ScNiIrAl in F-43m
functional: ML-r2SCAN
transport spin polarization: 25 %

Ba16SrMg3Ru8 in Ima2
functional: ML-r2SCAN
transport spin polarization: -2 %

Ru4ThBa5O15 in P3m1
functional: ML-r2SCAN
transport spin polarization: -87 %

Au3Mo2Bi5Ga3V19I2 in Cmmm
functional: ML-r2SCAN
transport spin polarization: -1 %

Ir6Ni5Fe in Immm
functional: ML-r2SCAN
transport spin polarization: -2 %

Al3MoTi4 in P4/mmm
functional: ML-r2SCAN
transport spin polarization: 1 %

RuNi5Cr2 in Immm
functional: ML-r2SCAN
transport spin polarization: 10 %

Ba4CrB in P6/mmm
functional: ML-r2SCAN
transport spin polarization: -4 %

MnLa6As2 in P-62m
functional: ML-r2SCAN+rVV10
transport spin polarization: 5 %

CuPt4CoCr2 in P4mm
functional: ML-r2SCAN
transport spin polarization: 10 %

Mn3TiP2 in C2/m
functional: ML-r2SCAN
transport spin polarization: -5 %

KCuMnSe3 in P21/m
functional: ML-r2SCAN
transport spin polarization: 73 %

Co5HfY4 in P4/mmm
functional: ML-r2SCAN
transport spin polarization: 47 %

NiCrY6 in Pmc21
functional: ML-r2SCAN
transport spin polarization: -1 %

Mg6ZrNbIr2Au4 in Amm2
functional: ML-r2SCAN
transport spin polarization: 0 %

Fr2RbPu3Ge2SeF6 in P-3m1
functional: ML-r2SCAN+rVV10
transport spin polarization: 76 %